These calculated values have been blurred a little, so none is exact

When a complex of Cl substituting for O and Sn substituting for Zn at nearest-neighbour separation in B4 ZnO is calculated with approximate HSE06, the energy gain upon Cl_O(+1) + Sn_Zn(+2) → Cl_O–Sn_Zn(+3) is -1.28 eV. We ran approximate HSE06 on In on Ga's site next to Si on Ga's site in zinc-blende GaAs (F-43m) and found that its binding energy of the neutral pair is 0.45 eV.